Read every value below as a machine-learned estimate of what the stated method would give, not as a calculation or measurement. Some random noise has been added.

Evaluating the E_b for neutral pair from neutral constituents (positive = bound) for an Ag–Cl defect pair (Ag(In)–Cl(P)) in zinc-blende indium phosphide with surrogate HSE06 gives 2.3 eV.
For the work of adhesion (energy per area to part the interface into relaxed surfaces, leaving the impurity where the energy is lower) for Mo (110) in contact with C-terminated ζ-Fe2N-type W₂C (110) across an interface containing O at 1/4 monolayer coverage (remark: not checked against measurements), the surrogate r²SCAN value is about 2.42 J/m^2.
Checked the surrogate HSE06 interstitial-to-cluster binding energy for the Ru interstitial trapped by a vacancy with three In on neighbouring lattice sites in elemental silicon (remark: all defects neutral) and got 1.9 eV.
For Se on O's site next to interstitial Nb in bixbyite In2O3 (Ia-3), the E_bind for neutral defects (positive = bound) expected from surrogate HSE06 is about 0.0 eV.
For the energy of segregation (dopant at the optimal interface site minus dopant in the semiconductor) of the vanadium interstitial at the interface that Ge (111) forms with Pt₂Ge (remark: an idealized interface), surrogate r²SCAN yields -3.1 eV.
System: a dopant-vacancy complex of composition SeBeV in Si-I; functional: surrogate HSE06; total complex binding energy (summed formation energies of the neutral constituents minus that of the neutral cluster): about 4.39 eV.
For the interstitial detachment energy (cost of moving the added interstitial far from the cluster, all species neutral) of diamond-cubic Ge containing an extra Hf atom between lattice sites attached to a dopant-vacancy complex of composition N3V, surrogate HSE06 yields 4.34 eV.
Surrogate r2SCAN+rVV10 relaxed separation work for the TiAl (101)/TaN-terminated ε-Fe2N-type Ta₂N (112̄1) interface after the addition of an amount of Cl equivalent to 0.81 ML (remark: this method has passed no lab check, and failed one on pairs that react): 1.20 J/m^2.
For an overlayer of Ga (010) on molybdenum disilicide-type WSi₂ (101) with Ti at an areal density of 13.6 nm^-2 at the buried interface (remark: this method has passed no lab check, and failed one on pairs that react), surrogate r2SCAN+rVV10 gives the relaxed interfacial work of separation as 3.86 J/m^2.
For the vacancy-dopant cluster binding energy (amount by which the neutral cluster lies below all its isolated neutral parts) for a vacancy whose nearest neighbours include three Be and one Zn in diamond cubic silicon (Fd3̄m, cubic), the surrogate HSE06 value is 6.0 eV.
Surrogate HSE06 puts the binding energy (positive if they attract) (between neutral defects) for a vanadium substitutional on In next to a missing Zn atom in monoclinic GaInO$_4$Zn (P2/m, no. 10, an ordered alloy) at 3.84 eV.
